All values below are estimates from a machine-learned model of what the named method would give, not calculations or measurements. Some random noise has been added.

The binding energy of the complex (neutral defects, > 0 is attractive) that ML-estimated HSE06 assigns to Sc on Ga's site next to interstitial Au in zinc-blende GaAs (F-43m) is about 0.5 eV.
In the ML-estimated r²SCAN description of tantalum(110) on dititanium nitride (111) (anti-rutile type) with magnesium impurities at 6.2e14 cm⁻² trapped beneath the film (remark: not checked against measurements), the impurity-modified work of separation is 1.4 J/m².
For reference, the ML-estimated HSE06 complex binding energy (isolated defects minus complex) for neutral pair from neutral constituents for B on La's site next to interstitial Ni in hexagonal La2O3 (P-3m1) is 2.06 eV.
We report the ML-estimated r²SCAN+rVV10 separation energy per unit area (after relaxation, impurity kept on the side that minimizes the energy) for strontium(001) on Zr-terminated zirconium diboride (0001) (aluminium diboride type) with 1.2e15 atoms/cm² of boron between them (remark: this method has passed no lab check, and failed one on pairs that react) as 2.7 J/m².
[ML-estimated HSE06] The binding energy for neutral defects (isolated defects minus complex) for F on Te's site next to interstitial Pd in zinc-blende CdTe (F-43m) is 0.7 eV.
The entry for the zirconium carbide/silicon(111) heterointerface hosting phosphorus at a site normally held by Si (remark: an idealized interface) records the ML-estimated r²SCAN bulk-to-interface transfer energy (dopant energy at the best interface site minus that in the semiconductor) as about -1.45 eV.
In this work, the incremental interstitial binding energy for a vacant site bordered by four Ge in substitutional positions in diamond cubic Si (Fd-3m) with an extra sulfur atom between lattice sites attached (remark: all defects neutral) at the ML-estimated HSE06 level is 4.45 eV.
For the V3Pd/silicon(110) interface with one molybdenum atom in an interstitial position (remark: an idealized interface), the interface segregation energy expected from ML-estimated r²SCAN is -2.70 eV.
Going by ML-estimated r²SCAN+rVV10, the separation energy per unit area (after relaxation, impurity kept on the side that minimizes the energy) for Sn-terminated strontium stannate (010) (orthorhombic perovskite type) covered first with 10.2 phosphorus atoms per square nanometre and then with cobalt(0001) (remark: this method failed a lab check: a work of adhesion's change between two substrates) should be 0.96 J/m².
If you need the relaxed work of separation (cost per unit area of detaching the film, with the impurity on the more favourable face) for indium(101) bonded to TiO2-terminated strontium titanate (001) (cubic perovskite type) with sulfur at a dose of 1.1e15 cm^-2 in between (remark: this method failed a lab check: a work of adhesion's change between two substrates), ML-estimated r²SCAN+rVV10 gives 0.8 J/m².
In ML-estimated r²SCAN, the dopant segregation energy (best interface site relative to the semiconductor interior, negative if the interface is preferred) associated with interstitial zinc at the interface between Sc5Si3 and silicon(111) (remark: an idealized interface) is about -1.54 eV.
Property: dopant segregation energy (best interface site relative to the semiconductor interior, negative if the interface is preferred); system: copper at an interstitial site at the plane of contact between cadmium (hcp) and silicon(100) (remark: an idealized interface); ML-estimated r²SCAN value: -1.2 eV.
[ML-estimated r²SCAN+rVV10] The relaxed work of separation for copper(111) on B-terminated zirconium diboride (0001) (aluminium diboride type) with a sheet density of 4.9e14 hydrogen atoms per cm² where the two meet (remark: this method has passed no lab check, and failed one on pairs that react) is 2.9 J/m².
Method: ML-estimated HSE06; property: complex binding energy (neutral pair from neutral constituents, energy cost of separating the pair); structure: a complex of a barium atom occupying a germanium lattice site and an arsenic atom occupying a germanium lattice site in zinc-blende Si0.5Ge0.5 (F-43m, an ordered alloy); value: 1.21 eV.
Our ML-estimated r²SCAN+rVV10 estimate of the relaxed separation energy per unit area for tin(100) on zirconium nitride (110) (rock salt type) with sulfur impurities at 1.4e15 cm⁻² where the two meet (remark: this method has passed no lab check, and failed one on pairs that react) is 0.8 J/m².
The table lists the ML-estimated r²SCAN dopant segregation energy (positive if the dopant prefers the semiconductor interior to every interface site) for interstitial silver at the boundary between silicon(100) and a film of LaCu2 (remark: an idealized interface) as -3.54 eV.
The ML-estimated r²SCAN result for the segregation energy of an extra carbon atom between lattice sites at the interface of silicon(100) with an overlayer of nickel germanide (remark: an idealized interface) is -2.1 eV.
In this work, the pairing energy (neutral pair from neutral constituents, positive means attraction) for Li on Ge's site next to Pd on Ge's site in diamond-cubic Ge (Fd-3m) at the ML-estimated HSE06 level is 1.0 eV.
